Machine-learning estimates, not calculations

At the ML-estimated r2SCAN+rVV10 level, trigonal NiTe₂ (0001)/InSe (0001) (P6₃/mmc) (remark: this method failed a lab check: work of separation) shows a work of separation of 0.3 J m-2.

At the ML-estimated r2SCAN+rVV10 level, tetragonal FePd (101)/enargite Cu₃AsS₄ (010) (remark: this method failed a lab check: work of separation) shows a work of separation of 1.8 J m-2.

According to ML-estimated r2SCAN+rVV10, AlB2-type ThNi₂ (101̄0)/hexagonal Nb₃Se₄ (101̄0) has a work of separation of 2 J m-2.

At the ML-estimated r2SCAN+rVV10 level, hexagonal Tc (101̄0)/cubic TaIr₃ (110) shows a work of separation of 5 J m-2.

At the ML-estimated r2SCAN+rVV10 level, hexagonal Zn (0001)/cubic CsPbF₃ (100) (remark: this method failed a lab check: work of separation) shows a work of separation of 0.4 J m-2.

At the ML-estimated r2SCAN+rVV10 level, R3m NiS(11-20) on R-3 ZnSnF6(01-12) (remark: this method failed a lab check: work of separation) shows a work of separation of 0.5 J m-2.

At the ML-estimated r2SCAN+rVV10 level, Sb (0001) on NbB (010) (remark: this method has passed no lab check, and failed one on pairs that react) shows a work of separation of 2.1 J m-2.

At the ML-estimated r2SCAN+rVV10 level, tetragonal CoGa₃ (111)/trigonal BaMg₂P₂ (0001) (remark: this method failed a lab check: work of separation) shows a work of separation of 1.2 J m-2.

According to ML-estimated r2SCAN+rVV10, Cmcm CaAg(001) on P63/mmc C(0001) has a work of separation of 0.7 J m-2.

According to ML-estimated r2SCAN+rVV10, Fd-3m LiGa(111) on I4/mmm TaNi2(001) has a work of separation of 2.7 J m-2.

According to ML-estimated r2SCAN+rVV10, cubic ZnSe (110)/PbFCl-type LaSF (001) has a work of separation of 0.3 J m-2.

At the ML-estimated r2SCAN+rVV10 level, orthorhombic HfTe₅ (010)/1T-PdTe₂ (0001) shows a work of separation of 0.3 J m-2.

According to ML-estimated r2SCAN+rVV10, hexagonal FeSn (0001)/cubic TiW (111) [bcc (111)] has a work of separation of 4.1 J m-2.

At the ML-estimated r2SCAN+rVV10 level, hexagonal Ti₃Se₄ (101̄0)/trigonal Nd₂O₂Se (0001) (remark: this method failed a lab check: work of separation) shows a work of separation of 1.1 J m-2.

At the ML-estimated r2SCAN+rVV10 level, orthorhombic HfGeTe₄ (010)/tetragonal BaTiO₃ (110) shows a work of separation of 0.4 J m-2.

At the ML-estimated r2SCAN+rVV10 level, Fdd2 Ba3P4(110) on F-43m GaSb(110) shows a work of separation of 0.6 J m-2.

At the ML-estimated r2SCAN+rVV10 level, rock-salt HoAs (100)/orthorhombic FeSe₂ (101) (remark: this method failed a lab check: work of separation) shows a work of separation of 1.2 J m-2.

According to ML-estimated r2SCAN+rVV10, hexagonal BaAgSb (101̄0)/cubic K₂SnCl₆ (110) has a work of separation of 1.1 J m-2.

At the ML-estimated r2SCAN+rVV10 level, hexagonal WC (101̄1)/hexagonal C (0001) shows a work of separation of 1.2 J m-2.

According to ML-estimated r2SCAN+rVV10, Cmcm TiSi2(010) on Fm-3m Al(100) has a work of separation of 2.7 J m-2.

According to ML-estimated r2SCAN+rVV10, cubic RuAl (100)/cubic La (100) has a work of separation of 4.4 J m-2.

According to ML-estimated r2SCAN+rVV10, cubic HfW₂ (100)/rhombohedral Ti₅Al₂C₃ (0001) has a work of separation of 4.3 J m-2.

At the ML-estimated r2SCAN+rVV10 level, cubic KMgF₃ (100)/cubic MgSe₂ (100) shows a work of separation of 0.5 J m-2.

At the ML-estimated r2SCAN+rVV10 level, R-3 Pd20Te7(01-12) on I41/amd YSi2(001) shows a work of separation of 3 J m-2.

According to ML-estimated r2SCAN+rVV10, tetragonal YB₄ (100)/D022 NbGa₃ (101) has a work of separation of 2.4 J m-2.

According to ML-estimated r2SCAN+rVV10, I4/mcm Mo2B(001) on R-3m NaTmS2(10-14) (remark: this method failed a lab check: work of separation) has a work of separation of 1.9 J m-2.

At the ML-estimated r2SCAN+rVV10 level, hexagonal NiSb (101̄1)/trigonal Ta₂C (011̄1) shows a work of separation of 3.1 J m-2.

At the ML-estimated r2SCAN+rVV10 level, rhombohedral Ti₅Al₂C₃ (0001)/trigonal MgO₂H₂ (0001) (remark: this method failed a lab check: work of separation) shows a work of separation of 0.9 J m-2.

At the ML-estimated r2SCAN+rVV10 level, D03 Fe₃Al (100)/fcc Pt (100) shows a work of separation of 6.6 J m-2.

At the ML-estimated r2SCAN+rVV10 level, CuZn (110) on Hf-terminated HfB₂ (0001) (remark: this method has passed no lab check, and failed one on pairs that react) shows a work of separation of 3.8 J m-2.

According to ML-estimated r2SCAN+rVV10, Pm-3m LaMg(100) on Fd-3m SrPd2(110) has a work of separation of 2.8 J m-2.

At the ML-estimated r2SCAN+rVV10 level, tetragonal TeO₂ (101)/marcasite-type OsSb₂ (110) shows a work of separation of 0.5 J m-2.